Properties predicted by machine learning for known or invented materials (not calculations)

With ML-DFT-r2SCAN, we obtain for V$_4$Mo$_3$Sn (001) [P4/mmm, No. 123] an electron work function of 4.5 eV.

With ML-DFT-r2SCAN, we obtain for Pd8GaAl2 [C2/m] (remark: without LO-TO splitting) a highest-frequency Γ mode without LO–TO splitting of 302 cm-1.

Calculations on the hexagonal hafnium (0001)/tetragonal potassium azide (101) interface with ML-r2SCAN+rVV10 with HSE06 band edges (remark: this method failed a lab check) yield a Φ$_{Bn}$ of 2.1 eV.

With ML-r2SCAN+rVV10, we obtain for glassy Hf-Zr-Al-O (cation ratio Hf:Zr:Al = 44:43:13) (remark: a learned potential made the glass) a density of 7.1 g/cc.

Calculations on tantalum replacing silicon in CaSi$_2$AsNO$_2$ [Pbcn, No. 60] with ML-r2SCAN with HSE06 band edges (remark: further charges may be stable) yield a (0/−1) thermodynamic transition level above the valence band edge of 2.9 eV.

Calculations on Ca$_4$Nb$_6$O$_{19}$ [I23, No. 197] with ML-r2SCAN+rVV10 yield an estimated energy band gap of 2.6 eV.

Calculations on HfVRhAl [Pca2$_1$, No. 29] with ML-DFT-r2SCAN (remark: without LO-TO splitting) yield a highest-frequency Γ mode without LO–TO splitting of 325 cm-1.

Calculations on SnPtP (210) [Pnma, No. 62] with ML-RPBE yield an O adsorption energy (RPBE) of 0.3 eV.

With ML-DFT-r2SCAN, we obtain for a neutral oxygen vacancy in Na$_2$Ho$_2$B$_2$TeO$_{10}$ [P2$_1$/c, No. 14] (O-rich conditions) a formation energy of 2.7 eV.

With ML-DFT-r2SCAN, we obtain for a neutral europium vacancy in BaEu$_5$Zn$_{12}$Ni [P4/mmm, No. 123] (Eu-rich conditions) a formation energy of 1.9 eV.

With ML-DFT-r2SCAN, we obtain for Li6MgO4 [P42/nmc] a clamped-ion permittivity ε$_∞$ computed with the r2SCAN functional of 2.8.

Calculations on Ca$_2$PaN$_3$ [C2, No. 5] (evaluated at temperature T = 300 K) with ML-DFT-r2SCAN yield a lattice thermal conductivity κ$_l$ in the absence of isotopic disorder of 7 W m⁻¹ K⁻¹.